Predictions of a model fitted to DFT for known or invented materials (not first-principles results)

crystal; symmetry; theory; remark; result
C22H10Cl6; P-1; ML-r²SCAN+rVV10; -; estimated E_g 2.68 eV
TaTi/a-HfO2 gate stack, with 7 interfacial O atoms per nm²; -; ML-r2SCAN meta-GGA; a learned potential made the glass; unrelaxed work of separation 3.21 J/m2